Approximate values: calculated results with some random noise added.

Approximate r²SCAN | Cu as an interstitial at the interface of Si0.75Ge0.25 on Si(110) (1.19×10¹⁴ per cm²) (remark: the alloy is an ordered stand-in) | transfer energy from bulk Si to bulk Si0.75Ge0.25 | about 0.12 eV
Note that the approximate r²SCAN partitioning energy (bulk In0.5Al0.5P minus bulk In0.5Ga0.5P) for magnesium incorporated on aluminum, gallium or indium sites at the interface between In0.5Al0.5P and the In0.5Ga0.5P(001) substrate (1.55×10¹⁴ cm⁻²) is 0.15 eV.
The approximate HSE result for the transfer energy from bulk Ge to bulk GaAs of the Li interstitial at the interface between GaAs and the Ge(110) substrate (1.46×10¹⁴ cm⁻²) is 0.1 eV.
We consider the Ge/Si(001) heterojunction with Tl on an interfacial Ge or Si site (1.69×10¹⁴ cm⁻²), for which the approximate HSE partitioning energy (bulk Ge minus bulk Si) is about -0.5 eV.
For the energy of transfer from bulk Si0.75Ge0.25 to bulk silicon for substitutional B on Ge or Si sites at the Si/Si0.75Ge0.25(001) heterointerface (1.66×10¹⁴ cm⁻²) (remark: the alloy is an ordered stand-in), the approximate r²SCAN value is about 0.09 eV.
For reference, the approximate r²SCAN partitioning energy (bulk In0.5Al0.5P minus bulk In0.5Ga0.5P) for In0.5Al0.5P on In0.5Ga0.5P(001) with H incorporated interstitially at the interface (1.55×10¹⁴ cm⁻²) is 0.15 eV.
For the Ge/Si(111) heterojunction with B on an interfacial Ge or Si site (1.95×10¹⁴ cm⁻²), the partitioning energy (bulk Ge minus bulk Si) expected from approximate r²SCAN is about -0.42 eV.
Approximate r²SCAN predicts the energy of transfer from bulk Si0.25Ge0.75 to bulk germanium for Se in place of Ge or Si at the interface of Ge on Si0.25Ge0.75(001) (1.59×10¹⁴ per cm²) (remark: the alloy is an ordered stand-in) to be about 0.0 eV.
For Ge on (001)-oriented Si0.25Ge0.75 with Pb occupying Ge or Si lattice sites at the interface (1.59×10¹⁴ cm⁻²) (remark: the alloy is an ordered stand-in), the approximate HSE energy of transfer from bulk Si0.25Ge0.75 to bulk germanium is about 0.09 eV.
The transfer energy from bulk Si to bulk Si0.75Ge0.25 that approximate HSE assigns to magnesium occupying Ge or Si lattice sites at the interface of Si0.75Ge0.25 on (110)-oriented silicon (1.19×10¹⁴ cm⁻²) (remark: another sort of site lies lower; the alloy is an ordered stand-in) is -0.25 eV.
The value we adopt for the approximate r²SCAN transfer energy from bulk Si to bulk Si0.5Ge0.5 of Be in place of Ge or Si at the interface of Si0.5Ge0.5 on Si(111) (1.95×10¹⁴ per cm²) (remark: the alloy is an ordered stand-in) is about -0.65 eV.
Turning to the F interstitial at the interface between Si0.5Ge0.5 and the Si(111) substrate (1.95×10¹⁴ cm⁻²) (remark: the alloy is an ordered stand-in), the approximate r²SCAN transfer energy from bulk Si to bulk Si0.5Ge0.5 amounts to about 0.0 eV.
We consider tin sitting on aluminum or gallium sites where the AlN layer meets the underlying GaN(0001) (2.85×10¹⁴ cm⁻²), for which the approximate r²SCAN partitioning energy (bulk AlN minus bulk GaN) is about 0.42 eV.
